Approximate values from a learned model for possibly hypothetical materials

Zr3NbPt2 (P4/mmm) by ML-r²SCAN -> interband imaginary permittivity ε″ at 1.5 eV 30.3
SrZr (C2/m) by ML-r2SCAN+rVV10 -> interband imaginary permittivity ε″ at 1.5 eV 20.4